Predictions of a model fitted to DFT for possibly hypothetical materials (not first-principles results):

- fluorite-type RhH$_2$(331) surface: ML-r²SCAN work function 4.96 eV
- PrPd3Be2 (Pmm2): ML-r²SCAN plasma frequency 4.60 eV
- ZnZrTeO$_6$(10-10) surface (P321, No. 150): ML-r²SCAN surface energy 1.22 J/m2
- cation-ordered rock-salt Li$_3$NbO$_4$, Y atom occupying a Li lattice site (YLi): ML-r²SCAN with HSE06 band edges (remark: further charges may be stable) transition level above valence band (+1/0) 4.56 eV
- titanium indium silicide Ti$_6$InSi (P-6m2, No. 187), neutral vacant Ti site (VTi), μ_Ti at the Ti-rich limit: ML-r²SCAN defect formation energy 1.67 eV
- sodium lithium tantalum nitride NaLiTa$_2$N$_4$ (P3m1, No. 156): ML-r²SCAN electronic permittivity by r2SCAN 7.97
- barium platinum selenide BaPtSe$_2$ (Pmna, No. 53): ML-r²SCAN energy of formation -1.36 eV/atom
- NbO(PO$_4$) (Cc, No. 9): ML-DD-r²SCANH with spin-orbit coupling estimated band gap 5.88 eV
- YRuGa$_3$ intermetallic (Pm-3m, No. 221), (100) slab: ML-r²SCAN+rVV10 surface energy 1.67 J/m2
- ZnSF$_6$ (P-1, No. 2): ML-r²SCAN (remark: without LO-TO splitting) top optical phonon 679 cm-1
- a-ZrO$_2$ with a crystalline Hf$_3$TiN$_4$ metal gate, with 7 interfacial O atoms per nm²: ML-r²SCAN (remark: a learned potential made the glass) unrelaxed work of separation 5.38 J/m²
- HfIr3 on ZnS(001): ML-r²SCAN with HSE06 band edges (remark: this method failed a lab check) electron barrier 1.03 eV